Estimates for ideal, clean interfaces

At the ML-predicted r²SCAN+rVV10 level, hexagonal MnBi(10-10) grown on C40 TaGe2(10-10) shows a work of separation W_sep of 1.8 J m⁻². At the ML-predicted r²SCAN+rVV10 level, hexagonal Zr(10-11) grown on cubic TmAu(100) shows a work of separation W_sep of 3.2 J m⁻². According to ML-predicted r²SCAN+rVV10, B27-TiB(001) grown on tetragonal AgInS2(101) (remark: this method failed a lab check: work of separation) has a work of separation W_sep of 2.5 J m⁻². At the ML-predicted r²SCAN+rVV10 level, hexagonal Mg(0001) grown on cubic ScB12(111) shows a work of separation W_sep of 4.1 J m⁻². At the ML-predicted r²SCAN+rVV10 level, TaN(10-10) [P-6m2] grown on tetragonal PtS(110) (remark: this method failed a lab check: work of separation) shows a work of separation W_sep of 1.2 J m⁻². According to ML-predicted r²SCAN+rVV10, K(110) bonded to B-terminated MoB2(0001) (remark: this method has passed no lab check, and failed one on pairs that react) has a work of separation W_sep of 1.7 J m⁻². According to ML-predicted r²SCAN+rVV10, tetragonal Nb5Si3(101) grown on orthorhombic Si2N2O(100) (remark: this method failed a lab check: work of separation) has a work of separation W_sep of 3.4 J m⁻². According to ML-predicted r²SCAN+rVV10, hexagonal ZrB2(10-11) grown on anti-ThCr2Si2-type Gd2BiO2(101) has a work of separation W_sep of 1.6 J m⁻². According to ML-predicted r²SCAN+rVV10, cubic ZrB12(111) grown on bcc Nb(110) has a work of separation W_sep of 6 J m⁻². According to ML-predicted r²SCAN+rVV10, L12 VRh3(110) grown on rock-salt TbAs(100) has a work of separation W_sep of 2.9 J m⁻². According to ML-predicted r²SCAN+rVV10, anti-ThCr2Si2-type La2BiO2(101) grown on hexagonal MoTe2(0001) (remark: this method failed a lab check: work of separation) has a work of separation W_sep of 0.5 J m⁻². At the ML-predicted r²SCAN+rVV10 level, cubic Nb3Sn(100) grown on cubic NaCl(110) (remark: this method failed a lab check: work of separation) shows a work of separation W_sep of 0.7 J m⁻². At the ML-predicted r²SCAN+rVV10 level, cubic ThN(111) grown on rhombohedral RbDyO2(10-14) (remark: this method failed a lab check: work of separation) shows a work of separation W_sep of 1.6 J m⁻². According to ML-predicted r²SCAN+rVV10, Fm-3m Al(100) on Pm-3m CoGa(110) has a work of separation W_sep of 3.1 J m⁻². At the ML-predicted r²SCAN+rVV10 level, orthorhombic AlGaN2(010) [wurtzite (10-10)] grown on tetragonal CsN3(110) shows a work of separation W_sep of 0.2 J m⁻². At the ML-predicted r²SCAN+rVV10 level, hexagonal Be(10-11) grown on hexagonal Tc(0001) shows a work of separation W_sep of 4.5 J m⁻². At the ML-predicted r²SCAN+rVV10 level, Pnma Ni2Ge(001) on Fm-3m AgCl(100) (remark: this method failed a lab check: work of separation) shows a work of separation W_sep of 1.7 J m⁻². According to ML-predicted r²SCAN+rVV10, P63/m Ti3Se4(10-10) on Pbam Pb3O4(100) (remark: this method failed a lab check: work of separation) has a work of separation W_sep of 3 J m⁻². At the ML-predicted r²SCAN+rVV10 level, C15 PrMg2(100) grown on cubic La(110) shows a work of separation W_sep of 1.7 J m⁻². At the ML-predicted r²SCAN+rVV10 level, orthorhombic antiperovskite Sr3SiO(100) grown on antiperovskite Sr3BiN(110) shows a work of separation W_sep of 1.7 J m⁻². According to ML-predicted r²SCAN+rVV10, hexagonal YB2(10-11) grown on orthorhombic SrCaGe(001) (remark: this method failed a lab check: work of separation) has a work of separation W_sep of 1.2 J m⁻². According to ML-predicted r²SCAN+rVV10, hexagonal Ni3N(0001) grown on orthorhombic Sb2S3(100) (remark: this method failed a lab check: work of separation) has a work of separation W_sep of 2.1 J m⁻². At the ML-predicted r²SCAN+rVV10 level, hexagonal CuS(0001) grown on trigonal MgO2H2(0001) (remark: this method failed a lab check: work of separation) shows a work of separation W_sep of 0.4 J m⁻². At the ML-predicted r²SCAN+rVV10 level, tetragonal NbPd3(001) grown on hexagonal AuSn(0001) shows a work of separation W_sep of 3 J m⁻². At the ML-predicted r²SCAN+rVV10 level, orthorhombic TiSi(001) grown on trigonal CaMg2As2(0001) (remark: this method failed a lab check: work of separation) shows a work of separation W_sep of 1.3 J m⁻². According to ML-predicted r²SCAN+rVV10, Fm-3m ZrN(100) on Fd-3m C(100) (remark: this method failed a lab check: work of separation) has a work of separation W_sep of 3.1 J m⁻². According to ML-predicted r²SCAN+rVV10, NaTl-type LiGa(110) grown on cubic LaNi2(111) has a work of separation W_sep of 2 J m⁻². According to ML-predicted r²SCAN+rVV10, trigonal Ag2F(10-10) grown on rhombohedral La4Ti3O12(01-12) (remark: this method failed a lab check: work of separation) has a work of separation W_sep of 1.4 J m⁻². According to ML-predicted r²SCAN+rVV10, orthorhombic LaScO3(100) grown on palmierite-type Ba3V2O8(01-12) has a work of separation W_sep of 1.2 J m⁻². According to ML-predicted r²SCAN+rVV10, CsCl-type ThTe(100) grown on orthorhombic CaAg(010) has a work of separation W_sep of 1.5 J m⁻². At the ML-predicted r²SCAN+rVV10 level, cubic LuPd(110) grown on skutterudite IrAs3(110) (remark: this method failed a lab check: work of separation) shows a work of separation W_sep of 2.6 J m⁻². At the ML-predicted r²SCAN+rVV10 level, bcc Na(111) grown on tetragonal NbP(101) shows a work of separation W_sep of 1.8 J m⁻².